formula & symmetry & case & method & ionization energy [eV] \\
\hline
Cs$_2$YAlS$_4$ & F-43m & (111) surface plane & ML-r2SCAN+rVV10 & 3.73 \\